About these data: all values are estimated by a machine-learned model of the named method and are neither calculated nor measured. Some random noise has been added.

Question: For a substitutional Al atom at an interface site in the Tl/Ge (111) stack (remark: an idealized interface), what is the dopant segregation energy (positive if the dopant prefers the semiconductor interior to every interface site) in estimated DFT-r2SCAN? Answer: -0.3 eV.
Applied to a vacancy of Ga next to interstitial Ni in wurtzite GaN (P63mc), estimated DFT-HSE06 gives the pairing energy (energy released on pairing) for neutral defects as 7.3 eV.
With the estimated DFT-r2SCAN functional, the segregation energy (energy change on moving the dopant from inside the semiconductor to its most stable interface site) for an interstitial N atom at the interface that Si (111) forms with Pt2Ga3 (remark: an idealized interface) works out to -1.51 eV.
Note that the estimated DFT-r2SCAN segregation energy per atom (most stable interface position minus a position inside the semiconductor) for a single Cu interstitial sitting between the MgGa2 film and the Si (111) surface (remark: an idealized interface) is about -1.6 eV.
Note that the estimated DFT-r2SCAN dopant segregation energy for interstitial S sitting between the a-HfSiO4 film and the Si (001) surface (remark: an idealized interface; a learned potential made the glass) is -2.5 eV.
In this work, the impurity-modified work of separation for CuZn (110) on Pd2Si (10-11) with an amount of O equivalent to 1/2 ML trapped beneath the film (remark: this method has passed no lab check, and failed one on pairs that react) at the estimated r²SCAN+rVV10 level is about 1.8 J/m^2.
Evaluating the binding energy of the complex (> 0 is attractive) for neutral defects for Cr on Si's site next to Ru on Si's site in diamond cubic Si (Fd-3m) with estimated DFT-HSE06 gives 0.9 eV.
For reference, the estimated DFT-HSE06 E_bind (positive = bound) for neutral pair from neutral constituents for the Cr_i-V_W complex in 2H-tungsten(IV) selenide is 4.8 eV.
According to estimated DFT-r2SCAN, the interfacial segregation energy for As at a site normally held by Si at an interface site in the PtGe (MnP type)/Si (111) stack (remark: an idealized interface) equals about -0.5 eV.
Property: work of separation after relaxation; system: the Pt (111)/B-terminated TiB2 (0001) interface with 3.6 atoms of S per square nanometre (remark: this method has passed no lab check, and failed one on pairs that react); estimated r²SCAN+rVV10 value: about 2.4 J/m^2.
The binding energy E_b for neutral defects (energy cost of separating the pair) obtained with estimated DFT-HSE06 for the Au_Ge-Se_Ge complex in zinc blende GeSi (an ordered alloy) is 1.0 eV.
The estimated DFT-HSE06 functional places the binding energy (positive if they attract) (between neutral defects) for a nearest-neighbor Sb_Si–Sᵢ pair in zinc-blende Si₀.₅Ge₀.₅ (ordered arrangement of the alloy atoms) at about 0.8 eV.
Estimated association energy (neutral pair from neutral constituents, positive = bound) for the Pd_In–Ta_i complex in ZB indium(III) phosphide (estimated DFT-HSE06): about 2.1 eV.
The estimated DFT-r2SCAN data give the relaxed separation energy per unit area for Ga (010)/polar orthorhombic hafnia-structured ZrO2 (110) with H at a dose of 1.2e15 cm^-2 between film and substrate (remark: not checked against measurements) as 0.3 J/m^2.
The binding energy (positive if they attract) (between neutral defects) that estimated DFT-HSE06 assigns to a nearest-neighbor $\mathrm{C_{Zn}}$–$\mathrm{Fe_{i}}$ pair in zinc blende ZnSe (F-43m) is 3.9 eV.
The estimated DFT-HSE06 prediction for the E_b for neutral defects (energy cost of separating the pair) of a defect pair of an interstitial oxygen atom and an interstitial titanium atom in elemental silicon is 0.8 eV.
